{"formula": "KAgCeBr6", "sg": "P4/mbm", "xc": "ML-r²SCAN+rVV10", "effective mass of holes [m0]": 2.65}
{"formula": "SiSn₄Ge₃Ru₄", "sg": "R3, #146", "xc": "ML-DFT-r2SCAN", "incompressibility [GPa]": 140}